Neural-network predictions for known or invented materials

compound; symmetry; system; functional; remark; result
melt-quenched amorphous Te-Ge-As-Se (25 at.% Ge, 13 at.% As and 5 at.% Se, balance Te); -; -; ML-r2SCAN+rVV10; a learned potential made the glass; energy of formation ΔEf 0.06 eV atom⁻¹
monolayer WSi2N4 on Mg(0001); -; -; ML-r2SCAN+rVV10 with HSE06 band edges; this method failed a lab check; n-type Schottky barrier 0.71 eV
trigonal Mg3Sb2 (0001) on top of SiO2 (110) (I-42d); -; -; ML-r2SCAN+rVV10; this method failed a lab check; work of separation 1.85 J/m^2
Sn in Al at 600 K; -; -; ML-r2SCAN meta-GGA; -; GB segregation free energy -0.66 eV
hexagonal Ti (0001) on trigonal MgAl2C2 (0001); -; -; ML-r2SCAN+rVV10 with HSE06 band edges; this method failed a lab check; n-type Schottky barrier 1.23 eV
Ta5W4B2; Pmmn; -; ML-r2SCAN meta-GGA; -; modulus of elasticity in shear 136 GPa
LaTiSi2O7; C2; -; ML-r2SCAN+U; -; bulk modulus K 153 GPa
trigonal CGa6Nb10; P-31m; -; ML-r2SCAN meta-GGA; -; modulus of elasticity in shear 109 GPa
Mn; Im-3m; dilute Ti solute; ML-r2SCAN meta-GGA; -; E_sol relative to the pure solute element -0.40 eV
orthorhombic HfS3Sn; Pnma; hydrogen in an interstitial position; an ML model of the study of a defect (r2SCAN+rVV10, against HSE06's band edges); further charges may be stable; ΔEf of the defect at midgap under optimal growth conditions for its formation 1.23 eV
orthorhombic KMnO4Y; Pbcm; -; ML-r2SCAN meta-GGA; -; hole mass 2.31 mₑ
melt-quenched amorphous Ge-S-Sb (31 at.% S and 28 at.% Sb, balance Ge); -; -; ML-r2SCAN+rVV10; a learned potential made the glass; gravimetric density 4.68 g/cm^3